Estimates, from a fitted model

compound | ML-estimated Debye temperature θ_D [K]
Cu2Al2Y = 390
Sr2GdWSe6 = 210
Zr2H = 330
KDy2Br7 = 130
Ta4Te16Pt3 = 160
Ce2.85Y0.15Bi4Pt3 = 200
Pd4Sb2.6Mn9.4 [Im-3] = 250
PtPS = 330